Machine-learning estimates for possibly hypothetical materials (not first-principles results).

* Ge2H7P2 [P-1, triclinic]: ML-DFT-r2SCAN ε_∞ (r2SCAN) 3.57